# Predictions of a model fitted to DFT

AlxGa1−xN (x = 0.5625)/InxAl1−xN (x = 0.1875) heterojunction, (0001) orientation, at the in-plane lattice constant of ZnO; ML-HSE06+SOC (remark: this method failed a lab check); ΔEv (first layer relative to the second layer) 0.04 eV
BiZrIrPd [F-43m, No. 216]; ML-r2SCAN; plasma frequency ωp 3.53 eV
LuAl5InBi3S15 [P-1, No. 2]; ML-HSE06; predicted E_gap 2.85 eV
Al35Si2P35 [P3m1]; ML-r2SCAN; electron effective mass m* 0.60 m0
InxGa1−xAs (x = 0.625)/InxGa1−xP (x = 0.25) heterojunction, (001) orientation, at the in-plane lattice constant of InP; ML-HSE06+SOC (remark: this method failed a lab check); ΔEv (first layer relative to the second layer) 0.17 eV
YRhPO [P4/nmm]; ML-r2SCAN; enthalpy of formation -2.22 eV per atom
amorphous Ta10Sb7Se72Te11; ML-r²SCAN with HSE06's shift (remark: a learned potential made the glass; this method failed a lab check); predicted Tauc-plot optical bandgap 1.16 eV
Nb3Al2C(100)/ZrSi2(010) interface; ML-r²SCAN+rVV10 (remark: this method failed a lab check); interface separation energy 3.94 J m-2